Rough figures, taken from calculations and perturbed at random

{"formula": "HfZrO4", "sg": "Pc", "case": "Al on Zr's site, an ordered alloy", "xc": "approximate DFT-HSE06", "remark": "the host may rearrange around Al_Zr(+1)", "transition level above valence band (+1/0) [eV]": 0.52}
{"formula": "ferroelectric orthorhombic HfO2", "case": "H_{i}-Sc_{Hf} complex", "xc": "approximate DFT-HSE06", "transition level above valence band (0/-2) [eV]": 4.2}
{"formula": "monoclinic ZrO2", "sg": "P2_1/c", "case": "O_{i}-Cl_{O} complex", "xc": "approximate DFT-HSE06", "remark": "Cl_O–O_i(+5) has rearranged away from the named sites; the host may rearrange around Cl_O–O_i(+5); Cl_O–O_i(+5) may not be converged; Cl_O–O_i(+3) has rearranged away from the named sites", "transition level above valence band (+5/+3) [eV]": 0.13}
{"formula": "wurtzite AlN", "case": "Hf_{Al}-Hf_{Al} complex", "xc": "approximate DFT-HSE06", "transition level above valence band (-1/-2) [eV]": 5.66}
{"formula": "fluorite CaF2", "case": "F_{i}-F_{i} complex", "xc": "approximate DFT-HSE06", "transition level above valence band (0/-1) [eV]": 1.64}
{"formula": "theta-Al2O3", "sg": "C2/m", "case": "Hf on Al's site next to Si on Al's site", "xc": "approximate DFT-HSE06", "transition level above valence band (+2/0) [eV]": 5.21}
{"formula": "α-quartz SiO2", "sg": "P3221", "case": "P on Si's site next to interstitial O", "xc": "approximate DFT-HSE06", "remark": "the host may rearrange around P_Si–O_i(-3); P_Si–O_i(-3) may not be converged; at or just beyond a band edge in HSE06", "transition level above valence band (-1/-3) [eV]": 7.81}
{"formula": "wurtzite GaN", "sg": "P6_3mc", "case": "Fe_{Ga}-C_{Ga} complex", "xc": "approximate DFT-HSE06", "transition level above valence band (+2/+1) [eV]": 0.49}
{"formula": "4H-SiC", "case": "Si_{C}-O_{C} complex", "xc": "approximate DFT-HSE06", "transition level above valence band (+2/0) [eV]": 0.87}
{"formula": "InGaZnO4", "sg": "P2/m", "case": "Ga on Zn's site next to a vacancy of In, an ordered alloy", "xc": "approximate DFT-HSE06", "remark": "the host may rearrange around Ga_Zn–v_In(+1); Ga_Zn–v_In can rearrange into a lower defect", "transition level above valence band (+1/-1) [eV]": 0.77}
{"formula": "hexagonal La2O3", "case": "Y_{La}-Si_{La} complex", "xc": "approximate DFT-HSE06", "remark": "Si_La–Y_La(-1) has rearranged away from the named sites; the host may rearrange around Si_La–Y_La(-1)", "transition level above valence band (+1/-1) [eV]": 4.47}
{"formula": "2H-WSe2", "sg": "P63/mmc", "case": "Ti on W's site", "xc": "approximate DFT-HSE06", "transition level above valence band (0/-1) [eV]": 0}